ML estimates for possibly hypothetical materials

ML-r²SCAN+U and HSE06 run on CaZnNiF6 in P-31c finished: high-frequency dielectric constant = 2.17
ML-r²SCAN and r²SCAN+rVV10 run on monoclinic Tl2SeS4 in #12 finished: high-frequency dielectric constant = 10.1
ML-r2SCAN meta-GGA run on orthorhombic Ag2SiSeS2 in #36 finished: r2SCAN electronic dielectric constant = 6.63
ML-HSE06 hybrid DFT run on cubic Hg2Ca2SF6 in #227 finished: high-frequency dielectric constant = 3.06
ML-r2SCAN meta-GGA run on Pd2S3 in C2/c finished: r2SCAN electronic dielectric constant = 13.3
ML-HSE06, on the structure from r²SCAN run on Sm2GaSbO7 in Imma finished: high-frequency dielectric constant = 3.91
ML-r2SCAN meta-GGA run on monoclinic ordered Ba0.75Ca0.25Tb2MgO5 in #4 finished: high-frequency dielectric constant = 3.96
ML-r2SCAN meta-GGA run on orthorhombic Ba3Se2S in #71 finished: r2SCAN electronic dielectric constant = 4.65
ML-HSE06 hybrid DFT run on orthorhombic calcium phosphide Ca3P4 in #43 finished: high-frequency dielectric constant = 8.8
ML-r2SCAN meta-GGA run on ScNbO4 in I41md finished: high-frequency dielectric constant = 5.29
ML-r2SCAN meta-GGA run on AuRhS2 in R-3m finished: r2SCAN electronic dielectric constant = 12.2
ML-r2SCAN meta-GGA run on Ca3GaP3 in Pnma finished: high-frequency dielectric constant = 8.3
ML-HSE06 hybrid DFT run on monoclinic GdIn3HIO6 in #4 finished: high-frequency dielectric constant = 4.30
ML-r2SCAN meta-GGA run on orthorhombic calcium indium tin nitride CaIn2SnN4 in #31 finished: r2SCAN electronic dielectric constant = 6.53
ML-HSE06 hybrid DFT run on trigonal SrCa2MgSi2O8 in #147 finished: high-frequency dielectric constant = 2.94
ML-HSE06 hybrid DFT run on Cs3ClO5 in Cmcm finished: high-frequency dielectric constant = 2.45
ML-HSE06 hybrid DFT run on monoclinic beryllium nickel oxide Be2Ni3O8 in #12 finished: high-frequency dielectric constant = 7.42
ML-r2SCAN meta-GGA run on rhombohedral actinium bismuth telluride Ac3BiTe3 in #161 finished: r2SCAN electronic dielectric constant = 11.2
ML-PBEsol+U run on SnAs3O8 in P1 finished: high-frequency dielectric constant = 3.78
ML-r2SCAN meta-GGA run on tetragonal silver indium molybdenum oxide AgInMo2O8 in #119 finished: high-frequency dielectric constant = 4.29
ML-r²SCAN and HSE06 run on orthorhombic ordered Ba0.5Sr0.5CuO2 in #38 finished: high-frequency dielectric constant = 4.36
ML-r2SCAN meta-GGA run on orthorhombic lead indium sulfide PbIn2S4 in #63 finished: high-frequency dielectric constant = 9.3
ML-r2SCAN meta-GGA run on triclinic BaBeCu2Si2P4 in #1 finished: high-frequency dielectric constant = 11.5
ML-r²SCAN and r²SCAN+rVV10 run on tetragonal ordered Sn0.5Ge0.5TeS in #122 finished: high-frequency dielectric constant = 8.1
ML-r²SCAN and HSE06 run on orthorhombic potassium zinc rhodium fluoride KZnRhF6 in #74 finished: high-frequency dielectric constant = 2.37
ML-HSE06 hybrid DFT run on trigonal strontium magnesium tantalum oxide Sr3MgTa2O9 in #164 finished: high-frequency dielectric constant = 3.86
ML-HSE06 hybrid DFT run on tetragonal Li2U2SiO8F2 in #141 finished: high-frequency dielectric constant = 3.01
ML-r2SCAN meta-GGA run on triclinic C6H6N4O4 in #2 finished: r2SCAN electronic dielectric constant = 3.12
ML-HSE06 hybrid DFT run on trigonal rubidium gallium molybdenum oxide RbGaMo2O8 in #164 finished: high-frequency dielectric constant = 2.85
ML-HSEsol run on orthorhombic thulium telluride Tm2Te3 in #70 finished: high-frequency dielectric constant = 7.97
ML-HSE06 hybrid DFT run on hexagonal sodium calcium aluminum phosphide Na3Ca3AlP4 in #186 finished: high-frequency dielectric constant = 6.13
ML-r2SCAN meta-GGA run on SrNb2O6 in Pbam finished: r2SCAN electronic dielectric constant = 4.80